Within ML-r²SCAN, melt-quenched amorphous silicon strontium oxynitride (Sr/(Si+Sr) = 0.16, N/(N+O) = 0.39) (remark: a learned potential made the glass) is found to have an estimated bandgap energy with band tails included of 3.38 eV.
Within ML-r2SCAN+D3, melt-quenched amorphous Te0.52S0.26Sb0.22 (remark: a learned potential made the glass) is found to have an estimated Eg excluding tail states of 0.98 eV.
Within ML-r²SCAN, melt-quenched amorphous Si0.49Y0.42Mg0.09O1.7 (remark: a learned potential made the glass) is found to have an estimated bandgap energy with band tails included of 4.61 eV.
Within ML-r2SCAN+D3, melt-quenched amorphous S0.54Ge0.31As0.15 (remark: a learned potential made the glass) is found to have an estimated Eg excluding tail states of 1.92 eV.
Within ML-HSE, amorphous Ge27Si65Te8 (remark: a learned potential made the glass) is found to have an estimated Eg excluding tail states of 1.80 eV.
melt-quenched amorphous Ga0.41S0.4Te0.1Sb0.09 was studied in ML-HSE (remark: a learned potential made the glass), where its estimated Eg excluding tail states equals 2.24 eV.
Within ML-HSE, melt-quenched amorphous silicon scandium lanthanum oxynitride (Sc/(Si+Sc+La) = 0.43, La/(Si+Sc+La) = 0.08, N/(N+O) = 0.3) (remark: a learned potential made the glass) is found to have an estimated bandgap energy with band tails included of 4.25 eV.
amorphous Si22Ga78 was studied in ML-HSE (remark: a learned potential made the glass), where its estimated Eg excluding tail states equals 2.00 eV.